Estimated by a model fitted to DFT

Formula  Case  Theory  Result
monoclinic HfO2  nearest-neighbor pair of W replacing a Hf atom and a Nb_Hf substitution  ML-HSE06  binding energy (positive if they attract) (Nb_Hf(+1) + W_Hf(0) → Nb_Hf–W_Hf(+1)) 0.05 eV
Al2O3  +4 state of Mn on interstitial sites, corundum  ML-estimated r2SCAN  migration enthalpy 3.66 eV
β-Ga2O3  As on Ga's site next to Ge on Ga's site  estimated HSE06  binding energy of the neutral pair 0.04 eV
4H-SiC  nearest-neighbour pair of one P atom in place of a host Si atom and Co on the C sublattice  ML-predicted HSE06  binding energy of the neutral pair 2.72 eV
wurtzite GaN  interstitial N beside Na in place of one Ga atom  ML-HSE06  binding energy for E_F pinned at the valence band's top 2.81 eV
α-quartz SiO2  complex of the Y_Si substitutional defect and the N_O substitutional defect at nearest-neighbour separation  ML-predicted HSE06  neutral-state association energy 1.69 eV